formula & symmetry & case & theory & remark & result \\
\hline
IrCa3Pb2Sn2Po6S2 & Fmmm & (101) surface & ML-r²SCAN & - & surface energy 0.3 J/m² \\
La2Zr2O7 & C2/m & Cr on Zr's site & ML-HSE06 & further charges may be stable & transition level above valence band (+1/0) 2.2 eV \\
Ba$_2$BTaO$_6$ & #225 & - & ML-r²SCAN+U & - & electron effective mass 0.8 electron masses \\
C14H20N2O10 & P-1 & - & ML-r²SCAN+rVV10 & - & electron effective mass 6 electron masses \\
(041) SrAu$_2$Bi$_2$ surface & #63 & - & ML-r²SCAN & - & work function 3.9 eV \\
Sr$_{19}$CrO$_{20}$ & #115 & - & ML-PBEsol+U, on the structure from r²SCAN+U & - & electronic permittivity 3.8 \\
ZnHf₅B₈ & P6̄m2 & - & ML-r²SCAN & - & shear modulus 170 GPa \\
CaFe2O4-type SrSc$_2$O$_4$ & - & Zr atom occupying a Sc lattice site & ML-HSE06 & further charges may be stable & transition level above valence band (+1/0) 4.9 eV \\